Machine-learning estimates, not calculations

Task: estimate the ML-r2SCAN+rVV10 result for Pm-3m CuAu3(110) on Fm-3m Rh(110).
Answer: work of interfacial separation 3.6 J/m^2

Q: What does ML-r2SCAN+rVV10 give for SiO2(100) (P4_12_12) grown on cubic RbAu(110)?
A: The work of interfacial separation is 1.8 J/m^2.

Task: estimate the ML-r2SCAN+rVV10 result for hexagonal AlB2(0001) grown on cubic YMg(111).
Answer: work of interfacial separation 3.5 J/m^2

Q: What does ML-r2SCAN+rVV10 give for monoclinic Ni3Sn4(100) grown on hexagonal Si3N4(10-10) (remark: this method failed a lab check: work of separation)?
A: The work of interfacial separation is 2.2 J/m^2.

Task: estimate the ML-r2SCAN+rVV10 result for P-6m2 ZrTe(10-11) on Pm-3m NdB6(111).
Answer: work of interfacial separation 1.9 J/m^2

Q: What does ML-r2SCAN+rVV10 give for fcc Au(100) grown on cubic TiRu(100)?
A: The work of interfacial separation is 4.1 J/m^2.

Task: estimate the ML-r2SCAN+rVV10 result for hexagonal Ti(0001) grown on orthorhombic Ti6Ge5(010).
Answer: work of interfacial separation 4.3 J/m^2

Q: What does ML-r2SCAN+rVV10 give for cubic CaS(100) grown on cubic FeSi(100)?
A: The work of interfacial separation is 1 J/m^2.

Task: estimate the ML-r2SCAN+rVV10 result for Y(0001) in contact with OsO2(110) (rutile structure) (remark: this method has passed no lab check, and failed one on pairs that react).
Answer: work of separation (WoS) 5.1 J/m^2

Task: estimate the ML-r2SCAN+rVV10 result for orthorhombic SrCaGe(001) grown on cubic ZrO2(111).
Answer: work of interfacial separation 0.8 J/m^2

Q: What does ML-r2SCAN+rVV10 give for Pm-3m CsAu(110) on P21/m HfSe3(10-1)?
A: The work of interfacial separation is 0.5 J/m^2.

Task: estimate the ML-r2SCAN+rVV10 result for thortveitite-type In2Si2O7(010) grown on orthorhombic P(010).
Answer: work of interfacial separation 0.6 J/m^2

Task: estimate the ML-r2SCAN+rVV10 result for spinel ZnCr2O4(100) grown on monoclinic Li3TaO4(001).
Answer: work of interfacial separation 1.7 J/m^2

Task: estimate the ML-r2SCAN+rVV10 result for R-3m MoB2(10-14) on Fm-3m Fe3Si(100).
Answer: work of interfacial separation 4.2 J/m^2

Q: What does ML-r2SCAN+rVV10 give for rutile IrO2(100) grown on orthorhombic TiSi(110)?
A: The work of interfacial separation is 4.4 J/m^2.

Q: What does ML-r2SCAN+rVV10 give for Co(0001) in contact with OsB2(110) (ruthenium diboride structure) (remark: this method has passed no lab check, and failed one on pairs that react)?
A: The work of separation (WoS) is 3.9 J/m^2.

Task: estimate the ML-r2SCAN+rVV10 result for hexagonal Ru(10-11) grown on orthorhombic Ni3B(011).
Answer: work of interfacial separation 4.8 J/m^2

Task: estimate the ML-r2SCAN+rVV10 result for Pm-3n V3Ge(100) on Fm-3m ScSb(100).
Answer: work of interfacial separation 1.9 J/m^2

Q: What does ML-r2SCAN+rVV10 give for CaCu5-type YCo5(0001) grown on hexagonal MnSb(10-10)?
A: The work of interfacial separation is 2.8 J/m^2.

Q: What does ML-r2SCAN+rVV10 give for rutile RuO2(101) grown on trigonal MgBe2N2(10-11) (remark: this method failed a lab check: work of separation)?
A: The work of interfacial separation is 1.5 J/m^2.

Task: estimate the ML-r2SCAN+rVV10 result for tetragonal ZrAl3(001) grown on hexagonal SrPd5(0001).
Answer: work of interfacial separation 4.9 J/m^2

Task: estimate the ML-r2SCAN+rVV10 result for pyrochlore Gd2Ti2O7(100) grown on tetragonal Ba3SiO5(001).
Answer: work of interfacial separation 1.6 J/m^2

Task: estimate the ML-r2SCAN+rVV10 result for cubic MgAu(100) grown on hexagonal Hf3Al3C5(0001).
Answer: work of interfacial separation 2.7 J/m^2

Q: What does ML-r2SCAN+rVV10 give for Cmcm Hf3AlN(001) on P63mc GaN(0001)B (remark: this method failed a lab check: work of separation)?
A: The work of interfacial separation is 3.3 J/m^2.